Sb3Tl electrode on a-HfO2
functional: ML-DFT-r2SCAN
remark: a learned potential made the glass
work of separation W_sep without relaxation: 0.38 J m⁻²

crystalline C3HfN4 on amorphous Al2O3 with 2 O/nm² between them
functional: ML-DFT-r2SCAN
remark: a learned potential made the glass
work of separation W_sep without relaxation: 2.51 J m⁻²

Nb3Ni on amorphous Al2O3 with 2 O/nm² between them
functional: ML-DFT-r2SCAN
remark: a learned potential made the glass
work of separation W_sep without relaxation: 2.59 J m⁻²

crystalline SrTi electrode on a-ZrO2
functional: ML-DFT-r2SCAN
remark: a learned potential made the glass
work of separation W_sep without relaxation: 3.76 J m⁻²